ML-r2SCAN with HSE06 band edges predicts that LaZn on Cd2SeTe(001) (remark: this method failed a lab check) has an electron barrier height of -0.4 eV. ML-r2SCAN with HSE06 band edges gives V5Si3 in contact with AlGaN2(10-10) (remark: this method failed a lab check) an electron barrier height of 1.7 eV. ML-r2SCAN with HSE06 band edges gives Rh2P in contact with Ge(001) (remark: this method failed a lab check) an electron barrier height of 0.5 eV. ML-r2SCAN with HSE06 band edges predicts that Pt3Si on AlN(0001) (remark: this method failed a lab check) has an electron barrier height of 3.2 eV. ML-r2SCAN with HSE06 band edges gives Rh2P in contact with CdTe(001) (remark: this method failed a lab check) an electron barrier height of 0.5 eV. ML-r2SCAN with HSE06 band edges gives Ga in contact with 4H-SiC(000-1) (remark: this method failed a lab check) an electron barrier height of 2.4 eV. ML-r2SCAN with HSE06 band edges predicts that NbNi3 in contact with α-Ga2O3(0001) (remark: this method failed a lab check) has an electron barrier height of 0.7 eV. ML-r2SCAN with HSE06 band edges predicts that LaGe on AlGaN2(0001) (remark: this method failed a lab check) has an electron barrier height of 0.8 eV. ML-r2SCAN with HSE06 band edges gives Y3Au2 on Ge(111) (remark: this method failed a lab check) an electron barrier height of 0.4 eV. ML-r2SCAN with HSE06 band edges predicts that Ti2Pd in contact with AlGaN2(10-10) (remark: this method failed a lab check) has an electron barrier height of 1.3 eV. ML-r2SCAN with HSE06 band edges gives Au3Cu in contact with SiGe(110) (remark: this method failed a lab check) an electron barrier height of 0.8 eV. ML-r2SCAN with HSE06 band edges predicts that Sb in contact with AlGaN2(0001) (remark: this method failed a lab check) has an electron barrier height of 1.3 eV. ML-r2SCAN with HSE06 band edges gives LaPt5 on Si(110) (remark: this method failed a lab check) an electron barrier height of 0.7 eV. ML-r2SCAN with HSE06 band edges gives PtSn2 on Si(111), with segregated Ga (remark: this method failed a lab check) an electron barrier height of 0.8 eV. ML-r2SCAN with HSE06 band edges predicts that BePd in contact with ZnO(000-1) (remark: this method failed a lab check) has an electron barrier height of 0.3 eV. ML-r2SCAN with HSE06 band edges gives MoB in contact with β-Ga2O3(100) (remark: this method failed a lab check) an electron barrier height of 0.3 eV. ML-r2SCAN with HSE06 band edges gives Ru2Si in contact with GaN(0001) (remark: this method failed a lab check) an electron barrier height of 1.2 eV. ML-r2SCAN with HSE06 band edges predicts that RuO2 in contact with Si(110) (remark: this method failed a lab check) has an electron barrier height of 0.4 eV. ML-r2SCAN with HSE06 band edges predicts that PtSn2 in contact with CdSe(000-1) (remark: this method failed a lab check) has an electron barrier height of 0.1 eV. ML-r2SCAN with HSE06 band edges predicts that Tl in contact with α-Ga2O3(11-20) (remark: this method failed a lab check) has an electron barrier height of 0.7 eV. ML-r2SCAN with HSE06 band edges predicts that WSi2 in contact with ZnO(0001) (remark: this method failed a lab check) has an electron barrier height of -0.6 eV. ML-r2SCAN with HSE06 band edges predicts that PtIn2 on GaN(10-10) (remark: this method failed a lab check) has an electron barrier height of 1.4 eV. ML-r2SCAN with HSE06 band edges predicts that WSi2 on Ge(001) (remark: this method failed a lab check) has an electron barrier height of 0.6 eV. ML-r2SCAN with HSE06 band edges predicts that Nb3Rh in contact with Si(001), with segregated Au (remark: this method failed a lab check) has an electron barrier height of 0.5 eV. ML-r2SCAN with HSE06 band edges predicts that LaZn5 in contact with O-terminated diamond(111) (remark: this method failed a lab check) has an electron barrier height of 4.3 eV. ML-r2SCAN with HSE06 band edges gives TiGa3 in contact with H-terminated diamond(111) (remark: this method failed a lab check) an electron barrier height of 4.9 eV. ML-r2SCAN with HSE06 band edges gives TiIr3 in contact with ZnO(0001) (remark: this method failed a lab check) an electron barrier height of -0.6 eV. ML-r2SCAN with HSE06 band edges gives PdAs2 in contact with GaAs(110) (remark: this method failed a lab check) an electron barrier height of 0.8 eV. ML-r2SCAN with HSE06 band edges gives VIr in contact with O-terminated diamond(001) (remark: this method failed a lab check) an electron barrier height of 3.2 eV. ML-r2SCAN with HSE06 band edges gives V3Pd in contact with 6H-SiC(000-1) (remark: this method failed a lab check) an electron barrier height of 1.0 eV. ML-r2SCAN with HSE06 band edges gives LaCu2 on BAs(110) (remark: this method failed a lab check) an electron barrier height of 1.5 eV. ML-r2SCAN with HSE06 band edges gives HfPd3 in contact with β-Ga2O3(-201) (remark: this method failed a lab check) an electron barrier height of 0.1 eV.